According to ML-r²SCAN, Zn$_{5}$Ni$_{3}$La$_{2}$ (P-4m2, no. 115) has a modulus of rigidity of 21 GPa.
At the ML-r²SCAN with HSE06 band edges level, a Ru$_{2}$P contact to Ge(111) (remark: this method failed a lab check) shows a Schottky barrier Φ$_{n}$ of 0.6 eV.
At the ML-r²SCAN with HSE06's shift level, melt-quenched amorphous Nb–Ge–Te–S (13 at.% Nb, 10 at.% Ge, 49 at.% Te and 28 at.% S) (remark: a learned potential made the glass; this method failed a lab check) shows a predicted Tauc bandgap E$_{g}$ of 0.8 eV.
According to ML-r²SCAN, GaCo$_{2}$Mg$_{2}$ (P4/mbm, no. 127) has a formation energy per atom of 0.0 eV/atom.
At the ML-r²SCAN+rVV10 level, amorphous Ni12In22Te66 (remark: a learned potential made the glass) shows a gravimetric density of 5.9 g cm⁻³.
At the ML-r²SCAN+U level, cerium orthovanadate (CeVO$_{4}$) (P2$_{1}$/c, no. 14) shows a formation energy per atom of -3.2 eV/atom.
At the ML-r²SCAN+rVV10 level, amorphous Al56Hf44 oxynitride with 20% N (remark: a learned potential made the glass) shows a formation energy per atom (E$_{form}$) of -3.0 eV/atom.
According to ML-r²SCAN, the germanium–nickel anti-site defect pair in Ni$_{3}$La$_{2}$Ge$_{5}$ (Ibam, no. 72) (charge: 0) has an energy required to interchange two atoms on nearby lattice sites of 1.2 eV.
According to ML-r²SCAN+rVV10, amorphous Fe36Zr41Se23 (remark: a learned potential made the glass) has a gravimetric density of 6.7 g cm⁻³.
According to ML-r²SCAN, ZnSnP$_{2}$O$_{8}$ (C2/m, no. 12) has a K$_{0}$ of 80 GPa.
At the ML-r²SCAN level, Sn$_{4}$Ti$_{3}$Zr$_{6}$Hf$_{8}$N$_{24}$ (I-4, no. 82) shows a modulus of rigidity of 82 GPa.
According to ML-r²SCAN, Rh$_{2}$PtSi (Cmcm, no. 63) has a K$_{0}$ of 246 GPa.
At the ML-r²SCAN level, Mg$_{4}$B$_{6}$O$_{12}$Se (I-43m, no. 217) shows an ε(0) of 7.
At the ML-r²SCAN level, a neutral vacancy on the sulfur sublattice (VS) in Y$_{3}$K$_{3}$Po$_{2}$S$_{4}$ (C2/m, no. 12) (S-rich regime) shows a formation enthalpy of 5.1 eV.
According to ML-r²SCAN, Nb$_{2}$LiKO$_{4}$ (R-3m, no. 166) (remark: without LO-TO splitting) has a highest-frequency Γ mode without LO–TO splitting of 677 cm^-1.
At the ML-r²SCAN with HSE06's shift level, melt-quenched amorphous ZnSe (atomic ratio Zn:Se = 10:90) (remark: a learned potential made the glass; this method failed a lab check) shows a predicted Tauc bandgap E$_{g}$ of 1.4 eV.
At the ML-r²SCAN+rVV10 level, a film of α-Ga(111) on body-centered cubic W(110) (remark: this method failed a lab check) shows a separation work of 3.7 J m⁻².
According to ML-r²SCAN with HSE06 band edges, Cl on O's site in BaAs2O6 (C2/c) (in the growth that favours it most) (remark: further charges may be stable) has a formation energy for E$_{F}$ in the middle of the band gap of 1.7 eV.
According to ML-r²SCAN, a-Co–Ga–Zr–B (82 at.% Co, 8 at.% Ga, 6 at.% Zr and 4 at.% B) (remark: a learned potential made the glass) has a formation energy per atom (E$_{form}$) of 0.0 eV/atom.
According to ML-r²SCAN, a Mo$_{3}$Si contact to AlN(000-1) has an interfacial energy of 2.6 J m⁻².
According to ML-r²SCAN, a neutral vacancy on the oxygen sublattice (VO) in Pt$_{4}$Sn$_{3}$O$_{13}$ (Pmma, no. 51) (O-rich regime) has a formation enthalpy of 2.2 eV.
According to ML-r²SCAN on a learned potential's paths, vacancy-mediated oxygen self-diffusion in AgNiCuYO$_{6}$ (C2/m, no. 12) (path: the easiest) has a migration barrier of 0.9 eV.
According to ML-r²SCAN, KCsB$_{8}$O$_{12}$F$_{2}$ (P321, no. 150) has a m$_{e}$* of 0.6 m_0.
According to ML-HSE06, rubidium antimonide (Rb$_{3}$Sb) (P2$_{1}$/c, no. 14) has an electronic dielectric constant of 6.0.